Within ML-r2SCAN, crystalline RuTi on a-Al2O3 (remark: a learned potential made the glass; this method failed a lab check) is found to have an effective work function of 4.12 eV.
Within ML-r2SCAN, AlMo on amorphous HfO2 with 7 O/nm² between them (remark: a learned potential made the glass; this method failed a lab check) is found to have an effective work function of 3.81 eV.
Within ML-r2SCAN, Ru3Co on a-HfO2, with 4.5 O/nm² at the interface (remark: a learned potential made the glass; this method failed a lab check) is found to have an effective work function of 4.98 eV.
La3Ti on a-Al2O3 was studied in ML-r2SCAN (remark: a learned potential made the glass; this method failed a lab check), where its effective work function equals 3.39 eV.
largely disordered TiZr on amorphous HfO2 was studied in ML-r2SCAN (remark: a learned potential made the glass; this method failed a lab check), where its effective work function equals 3.58 eV.
Within ML-r2SCAN, largely disordered AlHf on a-HfO2 (remark: a learned potential made the glass; this method failed a lab check) is found to have an effective work function of 3.60 eV.
crystalline NbZrC2 on a-HfSiO4 was studied in ML-r2SCAN (remark: a learned potential made the glass; this method failed a lab check), where its effective work function equals 4.28 eV.
Within ML-r2SCAN, Lu3Pt on a-ZrO2 (remark: a learned potential made the glass; this method failed a lab check) is found to have an effective work function of 3.56 eV.
HfMg on a-Al2O3, with 4.5 O/nm² at the interface was studied in ML-r2SCAN (remark: a learned potential made the glass; this method failed a lab check), where its effective work function equals 3.36 eV.
Within ML-r2SCAN, crystalline TiWN2 on a-HfSiO4, with 7 O/nm² at the interface (remark: a learned potential made the glass; this method failed a lab check) is found to have an effective work function of 5.81 eV.
ZnAg on a-ZrO2 was studied in ML-r2SCAN (remark: a learned potential made the glass; this method failed a lab check), where its effective work function equals 3.92 eV.
Within ML-r2SCAN, largely disordered Y3Mo on a-HfO2, with 2 O/nm² at the interface (remark: a learned potential made the glass; this method failed a lab check) is found to have an effective work function of 3.36 eV.
Al3Co on a-ZrO2 was studied in ML-r2SCAN (remark: a learned potential made the glass; this method failed a lab check), where its effective work function equals 3.65 eV.
crystalline Mo3WN4 on a-ZrO2 was studied in ML-r2SCAN (remark: a learned potential made the glass; this method failed a lab check), where its effective work function equals 3.99 eV.
largely disordered W3La on amorphous ZrO2 with 7 O/nm² between them was studied in ML-r2SCAN (remark: a learned potential made the glass; this method failed a lab check), where its effective work function equals 3.53 eV.
largely disordered CdHf on a-HfO2 was studied in ML-r2SCAN (remark: a learned potential made the glass; this method failed a lab check), where its effective work function equals 3.52 eV.